Output of a DFT surrogate (not first-principles results).

ML-r2SCAN+rVV10 with HSE06 band edges predicts that the hexagonal Zr₅Si₃(10-10)/rhombohedral RbLuO₂(0001) interface (remark: this method failed a lab check) has a ΦBn of 4.43 eV.
ML-r²SCAN gives AuZn on top of α-Ga₂O₃(11-20) a specific interface energy γi of 0.61 J/m².
ML-r2SCAN+rVV10 gives triclinic H₁₂C₁₀SeS₂ (P1, No. 1) a valence-band hole effective mass of 4.9 m0.
ML-r²SCAN predicts that rhombohedral Rh₄BaSi₂ (R3, No. 146) has a plasma frequency ωp of 2.38 eV.
ML-r²SCAN predicts that PtAl₂ on top of AlGaSb₂(001) has a specific interface energy γi of 0.81 J/m².
ML-r²SCAN gives rhombohedral Pb₄PtK (R-3m, No. 166) an estimated bandgap energy of 0.00 eV.
ML-r²SCAN gives tetragonal Cu₉Pd₄ (I-42m, No. 121) an estimated bandgap energy of 0.00 eV.
ML-r²SCAN predicts that a single Lu ↔ W site swap in monoclinic WLu₂O₆ (P2/c, No. 13) (charge: 0) has a formation energy of a pair of neighbouring anti-site defects of 2.79 eV.
ML-r2SCAN with HSE06 band edges gives HfPt3 on CdTe(110) (remark: this method failed a lab check) a ΦBn of 0.15 eV.
ML-r²SCAN predicts that Sr3La4O9 (Cc) (remark: without LO-TO splitting) has a highest Γ-point phonon frequency of 535 cm-1.
ML-r²SCAN gives Al7ZnCuRe3 (I4mm) a plasma frequency ωp of 3.31 eV.
ML-r2SCAN with HSE06 band edges predicts that Ni₂In₃ on top of 6H-SiC(0001) (remark: this method failed a lab check) has a ΦBn of 1.05 eV.
ML-r²SCAN gives an isolated Cu impurity in tetragonal tin (I4₁/amd, No. 141) a dissolution energy from the elemental solute of 0.75 eV.
ML-r²SCAN predicts that tetragonal Ga₂AgPdSr (I-4m2, No. 119) has an estimated bandgap energy of 0.00 eV.
ML-r2SCAN+rVV10 gives Cd(0001) on Si2N2O(010) (sinoite structure) (remark: this method failed a lab check) a separation work of 1.02 J/m².
ML-r²SCAN gives a neutral La-site vacancy in cubic SnLa₁₂O₂₀ (I23, No. 197) (in the lanthanum-rich limit) a formation energy E_f of 12.18 eV.
ML-GGA-PBEsol predicts that Sm2GeSi (Amm2) has an elastic shear modulus of 57 GPa.
ML-HSE predicts that FeGaV2O8 (C2/m) has an estimated bandgap energy of 3.52 eV.
ML-r2SCAN+rVV10 predicts that the interface between Ir(111) and Si-terminated Mo₃Si(110) (remark: this method failed a lab check) has a separation work of 4.52 J/m².
ML-r²SCAN predicts that rhombohedral InScGa₂O₆ (R-3, No. 148) (at T = 300 K) has a lattice contribution to thermal conductivity in the isotopically pure limit of 10.0 W m-1 K-1.
ML-r²SCAN gives HfCrCa (Pnma) a plasma frequency ωp of 1.98 eV.
ML-r²SCAN gives amorphous Si–Te–Ca–O (16 at.% Si, 14.3 at.% Te, 4.5 at.% Ca and 65.2 at.% O) (remark: a learned potential made the glass) a static relative permittivity εr of 10.1.
ML-r²SCAN predicts that a neutral O-site vacancy in rhombohedral CaZrLa₂O₆ (R-3, No. 148) (in the oxygen-rich limit) has a formation energy E_f of 6.87 eV.
ML-r²SCAN predicts that tetragonal CuCr₃Zr₂P₁₂F₃ (P-4m2, No. 115) has an elastic shear modulus of 58 GPa.
ML-r²SCAN gives ZrNi₂Si₂ on top of ZnTe(001) a specific interface energy γi of 1.11 J/m².
ML-GGA-PBEsol predicts that triclinic Ru₈Hf₇(120) (P-1, No. 2) has a work function φ of 4.28 eV.
ML-r²SCAN predicts that an isolated Al impurity in cubic iron (Im-3m, No. 229) has a dissolution energy from the elemental solute of -0.73 eV.
ML-HSE gives monoclinic CoBe₂CuO₄ (C2, No. 5) an estimated bandgap energy of 3.01 eV.
ML-HSE predicts that cubic ScNaRb₂H₆ (Fm-3m, No. 225) has an estimated bandgap energy of 4.04 eV.
ML-r2SCAN+rVV10 predicts that orthorhombic HfBaTe₃(211) (Pnma, No. 62) (from the bulk band edges) has a VBM depth below vacuum of 4.77 eV.
ML-r²SCAN predicts that monoclinic Co₁₄La₇Ge₉As₅ (Pm, No. 6) has an elastic shear modulus of 60 GPa.
ML-r²SCAN predicts that hexagonal AlThAs (P6₃/mmc, No. 194) has a plasma frequency ωp of 3.72 eV.